compound  space group  functional  result
CaFe4Ge6  I-42m  ML-DFT (r2SCAN)  unscreened plasma frequency 0.81 eV
orthorhombic titanium manganese silicide Ti$_3$MnSi$_2$  No. 65  ML-DFT (r2SCAN)  unscreened plasma frequency 2.43 eV
orthorhombic titanium iridium carbide Ti$_3$IrC  No. 74  ML-DFT (r2SCAN)  unscreened plasma frequency 2.93 eV
Hf2Sc2Ta2N5  P-3m1  ML-DFT (r2SCAN)  unscreened plasma frequency 4.10 eV
rhombohedral tungsten boride W$_3$B  No. 167  an ML model of the bands' velocities (r2SCAN, with PBEsol's spin-orbit correction)  r2SCAN plasma frequency 4.10 eV
Au2AgAl  Imm2  ML-DFT (r2SCAN)  unscreened plasma frequency 7.19 eV
triclinic intermetallic La$_8$AlGaIr$_6$  No. 2  ML-DFT (r2SCAN)  unscreened plasma frequency 2.03 eV
ZnFeCo2Rh8S16  I-4m2  ML-DFT (r2SCAN)  unscreened plasma frequency 1.03 eV